Machine-learning estimates for possibly hypothetical materials (not calculations)

[ML-r2SCAN+rVV10] Sn3SeS3 [P21/m]: plasma energy = 0.3 eV
[ML-DFT-r2SCAN] CaCN2 [R-3m], temperature: 300: isotropic average of the lattice thermal conductivity tensor at room temperature without isotopic disorder (phonon Boltzmann equation, r2SCAN meta-GGA) = 15 W m-1 K-1
[ML-r2SCAN+rVV10] melt-quenched amorphous Zr60H40 (density 1.916 g/cm³) (remark: a learned potential made the glass): elastic modulus = 86 GPa
[ML-DFT-r2SCAN] IrPdPt [P3m1]: predicted energy gap = 0.0 eV
[an ML model of a dielectric-dependent hybrid+SOC] junction between β-Al0.5In0.25Ga1.25O3 and β-(AlxGa1−x)2O3 (x = 0.375), (010) orientation, at the in-plane lattice constant of β-In0.25Ga1.75O3 (remark: this method failed a lab check): conduction band lineup (β-Al0.75Ga1.25O3 measured from β-Al0.5In0.25Ga1.25O3) = 0.5 eV
[ML-r2SCAN+rVV10 with HSE06 band edges] NbB2(10-11)/ZnS(100) (Fm-3m) interface (remark: this method failed a lab check): electron Schottky barrier = 0.2 eV
[ML-r2SCAN+rVV10 with HSE06 band edges] Bi(0001) on MgTiO3(0001): electron Schottky barrier = 2.6 eV
[ML-DFT-r2SCAN] Sc impurity in Cu at T = 650 K: Gibbs free energy of grain boundary segregation = -0.8 eV
[ML-r2SCAN+rVV10 with HSE06 band edges] single-layer PdSe2 supported on Sb(01-12) (remark: this method failed a lab check): electron Schottky barrier = 0.7 eV
[ML-r2SCAN+rVV10] melt-quenched amorphous SiO2–Al2O3–CaO (65.2 mol% SiO2, 12.4 mol% Al2O3, 22.5 mol% CaO) (remark: a learned potential made the glass): ΔE_f = -3.1 eV atom⁻¹
[ML-DFT-r2SCAN] Ta2NbW3 [Cmmm], (100) surface: *HCOO adsorption energy ΔE from r2SCAN = -3.2 eV
[ML-DFT-HSE06] AcScO2Te [P21/m]: predicted energy gap = 2.6 eV